All results below come from a machine-learned surrogate that estimates what the named method would give; none is a calculation or measurement. Some random noise has been added.

ML-HSE06 puts the total association energy (energy released when the vacancy and all dopants come together, all species neutral) for a cluster of one Sn and two Bi substituted next to a vacancy in silicon at about 4.3 eV.
For the energy of segregation (dopant at the optimal interface site minus dopant in the semiconductor) of Sb on the Ge sublattice at the junction of Zr3Si2 and Ge(110) (remark: an idealized interface), ML-r2SCAN yields about -1.8 eV.
For reference, the ML-r2SCAN energy of segregation (dopant at the optimal interface site minus dopant in the semiconductor) for interstitial vanadium at the buried interface of Ru (hcp)-covered Ge(111) (remark: an idealized interface) is about -2.48 eV.
For a layer of CuAu(101) on a substrate of SiC(10-10) (4H structure) with H at an areal density of 4.0 nm^-2 sandwiched between them (remark: this method failed its lab check), the relaxed work of adhesion expected from ML-r2SCAN+rVV10 is 1.50 J/m2.
The ML-HSE06 data give the defect-pair binding energy (all species neutral, positive for attraction) for the Au_i defect in the first coordination shell of the As-on-O substitution in rutile SnO2 as 0.7 eV.
Going by ML-HSE06, the neutral binding energy (referenced to the two isolated neutral defects, positive if pairing is favoured) for an interstitial H atom as a nearest neighbour of the Sb-on-Ga substitution in GaP should be 0.8 eV.
The predicted defect binding energy (pair and separate parts all uncharged, positive means bound) for Si on the Te sublattice and substitutional Ca on the Zn site on neighbouring sites in ZnTe (F-43m), using ML-HSE06, is 0.2 eV.
Q: What is the ML-r2SCAN relaxed interfacial work of separation for Bi(0001) bonded to Sc-ended ScB2(0001) (aluminium diboride structure) with P at 7.2 atoms per nm² in between (remark: not checked against measurements)? A: 0.2 J/m2.
Here the neutral-state binding energy for the nearest-neighbour pair of a single Sc atom replacing Hf and the Ti interstitial in monoclinic HfO2 is given by ML-HSE06 as about 5.38 eV.
If you need the segregation energy (best interface site versus semiconductor bulk, negative values favour pile-up) for an interface between Pt2Si and SiGe(001) containing an extra N atom between lattice sites (remark: an idealized interface), ML-r2SCAN gives -0.7 eV.
The ML-r2SCAN+rVV10 functional places the relaxed work of separation (cost per unit area of detaching the film, with the impurity on the more favourable face) for the Au(111)/SrO-ended cubic perovskite-type SrTiO3(001) junction incorporating C at an areal density of 5.5 nm^-2 (remark: this method failed a lab check: a work of adhesion's change between two substrates) at 0.6 J/m2.
